ML-r²SCAN gives amorphous Sb10Al12S58Te20 (remark: a learned potential made the glass) a dielectric constant κ (static) of 16.9.
ML-r²SCAN gives amorphous W-N-O (28 at.% N and 15 at.% O, balance W, 2.239 g/cc) (remark: a learned potential made the glass) a dielectric constant κ (static) of 17.2.
ML-r²SCAN predicts that amorphous Ti-P-O (cation ratio Ti:P = 85:15) (remark: a learned potential made the glass) has a dielectric constant κ (static) of 23.2.
ML-r²SCAN gives amorphous Se-S-Ba-Te (24 at.% S, 20 at.% Ba and 10 at.% Te, balance Se) (remark: a learned potential made the glass) a dielectric constant κ (static) of 14.6.
ML-r²SCAN gives amorphous As38Ge4Se58 (remark: a learned potential made the glass) a dielectric constant κ (static) of 10.7.
ML-r²SCAN gives amorphous Sn55K36Se9 oxide (remark: a learned potential made the glass) a dielectric constant κ (static) of 10.8.
ML-r²SCAN predicts that amorphous Bi71B25Si4 oxynitride with 5% N (remark: a learned potential made the glass) has a dielectric constant κ (static) of 22.0.
ML-r²SCAN gives amorphous Zr20As21Se59 (remark: a learned potential made the glass) a dielectric constant κ (static) of 15.6.
ML-r²SCAN predicts that amorphous Hf41Ba30Si29 oxide (remark: a learned potential made the glass) has a dielectric constant κ (static) of 12.2.
ML-r²SCAN gives amorphous indium aluminum zinc gallium oxide (In0.55Al0.22Zn0.15Ga0.08O1.425) (remark: a learned potential made the glass) a dielectric constant κ (static) of 13.7.
ML-r²SCAN gives amorphous Se-Ge-Si (37 at.% Ge and 21 at.% Si, balance Se) (remark: a learned potential made the glass) a dielectric constant κ (static) of 14.0.
ML-r²SCAN predicts that amorphous Hf45Pb26Si15Zr14 oxynitride with 16% N (remark: a learned potential made the glass) has a dielectric constant κ (static) of 19.6.
ML-r²SCAN gives amorphous S-Ge-Te (24 at.% Ge and 11 at.% Te, balance S) (remark: a learned potential made the glass) a dielectric constant κ (static) of 7.06.
ML-r²SCAN predicts that amorphous P79B21 oxide (remark: a learned potential made the glass) has a dielectric constant κ (static) of 4.86.
ML-r²SCAN predicts that amorphous Ti50Hf34La16 oxide (remark: a learned potential made the glass) has a dielectric constant κ (static) of 24.4.
ML-r²SCAN predicts that amorphous titanium germanium tantalum oxide (Ti0.75Ge0.2Ta0.05O2.025) (remark: a learned potential made the glass) has a dielectric constant κ (static) of 21.9.